According to ML-hybrid DFT (HSE06), the (10-10) surface of SrTa4O11 (P6322) (from the bulk band edges) has an ionization potential (IP) of 8.0 eV. At the ML-DFT (r2SCAN) level, the (010) surface of CaNb2ZnGe2O9 (C2/m) (from the bulk band edges) shows an ionization potential (IP) of 5.8 eV. According to ML-hybrid DFT (HSE06), the (010) surface of BaAl4O7 (Pmn21) (from the bulk band edges) has an ionization potential (IP) of 8.0 eV. At the ML-r2SCAN+U level, a (10$\bar{1}$) slab of BaMo$_4$O$_9$ (P2/c) (from the bulk band edges) shows an ionization potential (IP) of 5.4 eV. According to ML-r2SCAN+rVV10, a (101) slab of YSbS$_3$ (Pnma) (from the bulk band edges) has an ionization potential (IP) of 5.6 eV. According to ML-r2SCAN+U, a (310) slab of SrFe$_2$O$_4$ (Fd$\bar{3}$m) (from the bulk band edges) has an ionization potential (IP) of 4.8 eV. At the ML-r2SCAN+U level, the (100) surface of Fe8SiO12 (P21/m) (from the bulk band edges) shows an ionization potential (IP) of 4.8 eV. According to ML-hybrid DFT (HSE06), a (110) slab of ZnGe$_2$O$_5$ (Cmcm) (from the bulk band edges) has an ionization potential (IP) of 7.8 eV.